- tetragonal La₈Se₇I₇BrO (I4/m): ML-r2SCAN+rVV10 m*_h,∥c 1.0 m_0
- tetragonal Be₂ZnGe₂O₇ (P4̄2₁m): ML-r²SCAN m*_h,∥c 5 m_0